# Output of a DFT surrogate for real and hypothetical materials

ML-HSE06 hybrid DFT gives GaNb(PO4)2(TeO4) (Cc, no. 9) a predicted band gap of 4.18 eV.